Neural-network predictions for real and hypothetical materials (not simulated directly):

| Crystal | Symmetry | Method | Plasma frequency [eV] |
|---|---|---|---|
| Ag2 Li1 Sn1 | P6_3/mmc | ML-r²SCAN | 5.82 |
| Pd1 Rh3 Sb5 | P2/m | ML-r²SCAN | 3.72 |